Estimates, from a fitted model

ML-estimated lattice constant c [Å]:
P-421m Sr2P6Pt7 | 5.002
Cr₀.₄Nb₁.₆CS (No. 194) | 12.95
Sc₂P₂RuPt (No. 122) | 5.31
Ca₃NdLa₃O₉ (No. 185) | 14.75
P42/mnm HfLa4Sb2 | 9.06
YNiGa₃Ge₀.₉₅Si₀.₀₅ (No. 139) | 14.06
BaCdF₄ (No. 140) | 9.86
FeOPbS (No. 186) | 9.58